At the ML-hybrid DFT (HSE06) level, K2Ba12SnSb3Cl19 (space group P31m) shows an estimated bandgap energy of 1.87 eV.
According to ML-r2SCAN+rVV10 with HSE06 band edges, the rhombohedral Ga2O3 (0001)/tetragonal SnO2 (100) heterointerface has an Ev(film) - Ev(substrate) of 1.46 eV.